Rough figures, taken from calculations and perturbed at random

ordered Hf0.5Zr0.5O2 (space group Pc), defect pair of a C atom occupying an O lattice site and a Si atom occupying a Hf lattice site, long-range-ordered alloy
functional: approximate HSE
(+1/+2) thermodynamic transition level below the conduction band edge: 2.89 eV

wurtzite aluminium nitride, defect pair of a B atom occupying an Al lattice site and a Zr atom occupying an Al lattice site
functional: approximate HSE
Eb for B_Al⁰ + Zr_Al⁻¹ ⇌ (B_Al-Zr_Al)⁻¹ (> 0 is attractive): 0.81 eV

LaAlO3 (space group R-3c), Pt migration by the interstitial mechanism, rhombohedral, charge 0
functional: approximate HSE
Em (3D): 1.11 eV

β-gallium sesquioxide (space group C2/m), defect pair of a Cl atom occupying an O lattice site and a Sn atom occupying a Ga lattice site
functional: approximate HSE
Eb for EF at midgap (> 0 is attractive): -0.67 eV

monoclinic HfO2 (space group P21/c), Ca on Hf's site next to interstitial Cu
functional: approximate HSE
Eb for Ca_Hf⁻² + Cu_i⁺² ⇌ (Ca_Hf-Cu_i)⁰ (> 0 is attractive): 1.35 eV

MoS2 (space group P63/mmc), As migration by the interstitial mechanism, bulk 2H, charge +1, unpaired electrons: 2
functional: approximate r²SCAN
remark: r2SCAN's barrier changed by -0.21 eV from the smaller supercell to the larger, so it may not be converged in the cell's size; If the spin changes on the way, to 0 unpaired electrons, the barrier in r2SCAN could be as low as 0.26 eV; If the spin changes on the way, to 0 unpaired electrons, the barrier in HSE06 could be as low as 0.18 eV
migration barrier in the (0 0 1) plane: 0.78 eV

monoclinic ZrO2 (space group P21/c), Sc on Zr's site next to a vacancy of O
functional: approximate HSE
(-1/0) thermodynamic transition level below the conduction band edge: 0.88 eV

diamond-cubic carbon, W_i diffusion, net charge 0
functional: approximate r²SCAN
Em (3D): 3.94 eV

alpha-aluminum(III) oxide, defect pair of a C atom occupying an Al lattice site and a Mg atom occupying an Al lattice site
functional: approximate HSE
Eb for C_Al⁺² + Mg_Al⁰ ⇌ (C_Al-Mg_Al)⁺² (> 0 is attractive): 1.13 eV

wurtzite gallium mononitride (space group P6_3mc), defect pair of an As atom occupying a N lattice site and a Sc atom occupying a Ga lattice site
functional: approximate HSE
(+1/+2) thermodynamic transition level below the conduction band edge: 3.37 eV

zinc-blende indium monophosphide, defect pair of a C atom occupying a P lattice site and an O atom occupying a P lattice site
functional: approximate HSE
Eb for neutral pair from neutral constituents (> 0 is attractive): 1.47 eV

4H-carborundum, defect pair of a Ga atom occupying a Si lattice site and a Si antisite on the C site
functional: approximate HSE
remark: Ga_Si–Si_C can rearrange into a lower defect
Eb for Ga_Si⁻¹ + Si_C⁰ ⇌ (Ga_Si-Si_C)⁻¹ (> 0 is attractive): -0.3 eV

c-elemental silicon, defect pair of Au on a lattice site and Ge on a lattice site
functional: approximate HSE
Eb for neutral pair from neutral constituents (> 0 is attractive): 0.07 eV

cubic gallium(III) antimonide, defect pair of a Te atom occupying a Sb lattice site and a Zn atom occupying a Ga lattice site
functional: approximate HSE
Eb for Te_Sb⁺¹ + Zn_Ga⁻¹ ⇌ (Te_Sb-Zn_Ga)⁰ (> 0 is attractive): 0.18 eV

bulk 2H-tungsten(IV) sulfide, Ta_i diffusion, net charge 0, unpaired electrons: 5
functional: approximate r²SCAN
remark: If the spin changes on the way, to 1 unpaired electrons, the barrier in r2SCAN could be as low as 1.19 eV; If the spin changes on the way, to 1 unpaired electrons, the barrier in HSE06 could be as low as 1.63 eV; If the spin changes on the way, to 3 unpaired electrons, the barrier in r2SCAN could be as low as 1.25 eV; If the spin changes on the way, to 3 unpaired electrons, the barrier in HSE06 could be as low as 1.65 eV
migration barrier in the (0 0 1) plane: 2.16 eV

InGaZnO4 (space group P2/m), Mg migration by the interstitial mechanism, ordered crystalline, charge +2
functional: approximate r²SCAN
migration energy along [0 1 0]: 1.39 eV